# Output of a DFT surrogate for real and hypothetical materials (not simulated directly)

We ran ML-r2SCAN on Ba3CuGe2O8 in C2/m, #12 and found that its predicted derivative of the band gap with respect to ln V is 0.1 eV. When NdInSeO6 in P-31c, #163 is calculated with ML-r²SCAN+U (remark: 4f levels left out), the predicted derivative of the band gap with respect to ln V is -6.0 eV. When CuMg15Ni16O32 (copper magnesium nickel oxide) in I4/mmm, #139 is calculated with ML-r²SCAN+U, the predicted derivative of the band gap with respect to ln V is 0.8 eV. When SrLaPSe in P4/mmm, #123 is calculated with ML-r²SCAN+rVV10, the predicted derivative of the band gap with respect to ln V is 2.5 eV. We ran ML-r²SCAN+U on Na2Li4CaMn3CdF18 in I4/mmm, #139 and found that its predicted derivative of the band gap with respect to ln V is 1.3 eV. When Ba3Nd6PdS12O2 in P-1, #2 is calculated with ML-r2SCAN (remark: 4f levels left out), the predicted derivative of the band gap with respect to ln V is 0.7 eV. We ran ML-r²SCAN+rVV10 on Sr2BeHfS5 in Cmc21 and found that its predicted derivative of the band gap with respect to ln V is 3.3 eV. We ran ML-r²SCAN+rVV10 on C8H16PtP8Ni in P-1, #2 and found that its predicted derivative of the band gap with respect to ln V is 1.0 eV. When BaYAgTeSeS in Cmcm is calculated with ML-r2SCAN, the predicted derivative of the band gap with respect to ln V is 1.2 eV. We ran ML-r²SCAN+rVV10 on SrGa2Te4 (strontium gallium telluride) in Cccm, #66 and found that its predicted derivative of the band gap with respect to ln V is 1.9 eV. We ran ML-r²SCAN+rVV10 on ordered Mg0.5Zn0.5Se in P-4m2, #115 and found that its predicted derivative of the band gap with respect to ln V is -4.1 eV. We ran ML-r2SCAN on PdTa2O6 (palladium tantalum oxide) in P-31m, #162 and found that its predicted derivative of the band gap with respect to ln V is 0.1 eV. When Ba2La2Co4O11 in Cmmm is calculated with ML-r²SCAN+U, the predicted derivative of the band gap with respect to ln V is 1.2 eV. We ran ML-r²SCAN+rVV10 on PdSe2S6 in C2, #5 and found that its predicted derivative of the band gap with respect to ln V is 2.3 eV. We ran ML-r²SCAN+U on TaNbCr2O8 (tantalum niobium chromium oxide) in Pmc2_1, #26 and found that its predicted derivative of the band gap with respect to ln V is 2.2 eV. When NiC6N2H4I2 in P2_1/c, #14 is calculated with ML-r²SCAN+rVV10, the predicted derivative of the band gap with respect to ln V is 1.2 eV. When SrMnLaO6 (strontium manganese lanthanum oxide) in P312, #149 is calculated with ML-r2SCAN, the predicted derivative of the band gap with respect to ln V is -0.3 eV. We ran ML-r2SCAN on FeAsP in P2_1/c, #14 and found that its predicted derivative of the band gap with respect to ln V is -0.9 eV. When BaSe2 (barium selenide) in I4/mcm, #140 is calculated with ML-r²SCAN+rVV10, the predicted derivative of the band gap with respect to ln V is 0.7 eV. We ran ML-r2SCAN on MgAl4As4S in R3m, #160 and found that its predicted derivative of the band gap with respect to ln V is 1.0 eV. We ran ML-r²SCAN+U on Ba8Ta2TiMnO16 in P-1 and found that its predicted derivative of the band gap with respect to ln V is 5.0 eV. We ran ML-r2SCAN on SrLuCuSeS2 in Cmcm and found that its predicted derivative of the band gap with respect to ln V is 0.3 eV. When Rb10Dy14Th6S9O29 in P3, #143 is calculated with ML-r2SCAN (remark: 4f levels left out), the predicted derivative of the band gap with respect to ln V is -0.2 eV.